Pt2ReCu in Cmmm / ML-r²SCAN / lateral contraction ratio ν 0.313
Li2CdO2 in I4/mmm, #139 / ML-r²SCAN / lateral contraction ratio ν 0.283
Sc5NiPb3 in Fmm2, #42 / ML-r²SCAN / lateral contraction ratio ν 0.270
MnPtSn in F-43m, #216 / ML-r²SCAN / lateral contraction ratio ν 0.373
La8NiAu5 in I-4, #82 / ML-r²SCAN / lateral contraction ratio ν 0.416
Ba3Bi2SeO in C2/m, #12 / ML-r²SCAN / lateral contraction ratio ν 0.283
CsGa2S2 in I4/mmm, #139 / ML-r²SCAN / lateral contraction ratio ν 0.259
Ra2Pa2O7 in Imma, #74 / ML-r²SCAN / lateral contraction ratio ν 0.306
Mn2ZrO4 in P4122, #91 / ML-r²SCAN / lateral contraction ratio ν 0.345
Zr6AlS2 in Pnnm, #58 / ML-r²SCAN / lateral contraction ratio ν 0.294
C10H12O14Y2 in P-1, #2 / ML-r²SCAN / lateral contraction ratio ν 0.296
TbAgO3 in Pbcm, #57 / ML-r²SCAN / lateral contraction ratio ν 0.311
Ti3Nb9Fe10Pt2 in Immm, #71 / ML-r²SCAN / lateral contraction ratio ν 0.322
SrSiIrO6 in P312 / ML-r²SCAN / lateral contraction ratio ν 0.304
ErFe2Rh9 in P6/mmm, #191 / ML-r²SCAN / lateral contraction ratio ν 0.324
PtAu in Cmcm, #63 / ML-r²SCAN / lateral contraction ratio ν 0.417
CoCrN3 in R-3, #148 / ML-r²SCAN+U / lateral contraction ratio ν 0.244
CrCo4Ni in P4/mmm, #123 / ML-r²SCAN / lateral contraction ratio ν 0.277
Dy2MgSn2 in P4/mbm / ML-r²SCAN / lateral contraction ratio ν 0.220
La4AlHf in P21/m, #11 / ML-r²SCAN / lateral contraction ratio ν 0.283
LaPtO3 in Pbcm / ML-r²SCAN / lateral contraction ratio ν 0.333
Cs3CaPSe7 in P63/m, #176 / ML-r²SCAN+rVV10 / lateral contraction ratio ν 0.280
Ba5Ag4Sn in P4/mmm, #123 / ML-r²SCAN / lateral contraction ratio ν 0.281
Y2InAuAl4 in Amm2, #38 / ML-r²SCAN / lateral contraction ratio ν 0.244
Ga15Cu12MoPd3Pt6 in Cm, #8 / ML-r²SCAN / lateral contraction ratio ν 0.355
LiNbSiO5 in Cmm2, #35 / ML-r²SCAN / lateral contraction ratio ν 0.284
DyZnAl in Pnma / ML-r²SCAN / lateral contraction ratio ν 0.211
SrNi2Sb in R-3m / ML-r²SCAN / lateral contraction ratio ν 0.313
Sr2ZnAs6Ru10 in Ama2, #40 / ML-r²SCAN+rVV10 / lateral contraction ratio ν 0.303
Nb3AuAl3 in Pna21 / ML-r²SCAN / lateral contraction ratio ν 0.262
Sc3Ni2In3 in P-62m, #189 / ML-r²SCAN / lateral contraction ratio ν 0.282
Ti5AuS8 in F-43m, #216 / ML-r²SCAN / lateral contraction ratio ν 0.359